Surrogate-model predictions for materials that may not exist.

Calculations on Lu3U2O10 in C2/m with ML-r2SCAN+U shifted to the HSE06 gap yield a birefringence at 589 nm of 0.56.
With ML-r2SCAN + spin-orbit coupling, we obtain for CuMg2InSe4 in I-42m a conduction spin splitting of 0.0 meV.
Calculations on RbHfSnIO8 in P312 with ML-r2SCAN yield a cohesive energy of 4.59 eV/atom.
Calculations on Ni4TiSiO8 in F-43m with ML-r2SCANh yield a largest atomic moment of 1.68 μB.
Calculations on La2NiGa in Amm2 with ML-r2SCAN yield an interband ε2 (1.5 eV) of 25.5.
Calculations on a MoB(001)/Co2B(101) junction with ML-r2SCAN+rVV10 yield a shortest distance across of 1.88 Å.
Calculations on La2MnNiGe4 in P-3 with ML-r2SCAN yield a log moment slope with log volume of 0.67.
With ML-r2SCAN, we obtain for Rh2RaGa in P4/mmm an absorption of a small sphere in water (700 to 1350 nm) of 6.08 μm²/μm³.